B10H12Br10S8 (space group P-1) was studied in ML-r²SCAN+rVV10 shifted to the HSE06 gap, where its onset of direct absorption at 10 per μm equals 4.7 eV. Within ML-r²SCAN+rVV10 shifted to the HSE06 gap, Pd6NdS3Br9 (space group Cmc21) is found to have an onset of direct absorption at 10 per μm of 2.4 eV. PaYSr2O6 (space group P21/c) was studied in ML-r²SCAN shifted to the HSE06 gap, where its onset of direct absorption at 10 per μm equals 6.3 eV. MgSiO3 (space group C2/c) was studied in ML-r²SCAN+U shifted to the HSE06 gap, where its onset of direct absorption at 10 per μm equals 8.2 eV. TaHfLaO6 (space group Pna21) was studied in ML-r²SCAN shifted to the HSE06 gap, where its onset of direct absorption at 10 per μm equals 5.8 eV. Within ML-r²SCAN shifted to the HSE06 gap, RbAlO2 (rubidium aluminate) (space group Pbca) is found to have an onset of direct absorption at 10 per μm of 7.3 eV. Within ML-r²SCAN shifted to the HSE06 gap, SnMg4Ge (space group P4/mmm) is found to have an onset of direct absorption at 10 per μm of 2.2 eV. Within ML-r²SCAN+rVV10 shifted to the HSE06 gap, Ag2BaGeTe2S2 (space group C2) is found to have an onset of direct absorption at 10 per μm of 2.5 eV.